| formula | space group | functional | mean electron effective mass [electron masses] |
|---|---|---|---|
| Sr21B6N20 | P1 | ML-r2SCAN | 0.47 |
| La2ZrTe4Se | P-31m | ML-r2SCAN+rVV10 | 0.62 |
| Pr6AgBr10 | P-1 | ML-r2SCAN+rVV10 | 1.57 |
| Cu2Mn3Ti(TaO4)6 | P1 | ML-r2SCAN+U | 6.4 |
| Pr2O2(SO4) | I41/acd | ML-r2SCAN | 1.15 |
| WMo2S6 | P-6m2 | ML-r2SCAN+rVV10 | 0.74 |
| Na3Sr2PaS6 | C2/m | ML-r2SCAN+rVV10 | 24.0 |
| Ta7NbMo4O32 | Cmcm | ML-r2SCAN+rVV10, without spin-orbit coupling, over all directions | 0.72 |
| RbLiBaF4 | Cmcm | ML-r2SCAN | 0.61 |
| Hg3HfTe2Br6 | P-3m1 | ML-r2SCAN+rVV10 | 0.68 |
| KRhSeS | R3m | ML-r2SCAN+rVV10 | 0.40 |
| TlPdGaF6 | Ima2 | ML-r2SCAN | 8.4 |
| C10H26IKSr2O6 | P-1 | ML-r2SCAN+rVV10 | 0.87 |
| Y2ScZrO5N | R3m | ML-r2SCAN | 1.03 |
| Na4LiAg7Sb4Se16 | I-4 | ML-r2SCAN+rVV10 | 0.222 |
| Ca3N2 | P6_3/mmc | ML-r2SCAN | 0.31 |
| SrCaS2 | P6_3/mmc | ML-r2SCAN+rVV10 | 0.49 |
| AlSeCl7 | Pc | ML-r2SCAN+rVV10 | 7.2 |
| CsNa2SbBr6 | R3 | ML-r2SCAN+rVV10 | 2.16 |
| Hg3MoTe2F6 | C2/m | ML-r2SCAN+U | 1.09 |
| Rb3Mg2HfS6 | P1 | ML-r2SCAN+rVV10 | 4.2 |
| At6MnCl8 | Fm-3m | ML-r2SCAN+U+rVV10 | 0.68 |
| S16H10Cl2P2 | P2_1/c | ML-r2SCAN+rVV10 | 2.65 |
| RaBa(O2)2 | Cmmm | ML-r2SCAN+rVV10 | 0.67 |
| BaRuSbO6 | P312 | ML-r2SCAN | 4.8 |
| Ag8Sb5As3S16 | P3m1 | ML-r2SCAN | 0.67 |
| C2H6N4O | C2/m | ML-r2SCAN+rVV10 | 3.1 |
| TaBr3 | P21/m | ML-r2SCAN+rVV10 | 3.5 |
| TiIBr2 | Amm2 | ML-r2SCAN+U+rVV10 | 7.2 |
| ZnTaO3 | P-1 | ML-r2SCAN+U | 0.86 |
| CaAlBr5 | C2/c | ML-r2SCAN+rVV10 | 0.43 |
| RaBa11Te4O24 | P-1 | ML-r2SCAN+rVV10 | 0.58 |